Assume the ML-estimated temperature of fusion of InSeCl (P21/c) is 780 K. Assume the ML-estimated temperature of fusion of BaSn2Pb2 is 1009 K. Assume the ML-estimated temperature of fusion of KTiBr5 is 598 K. Assume the ML-estimated temperature of fusion of Si2Ru is 1874 K.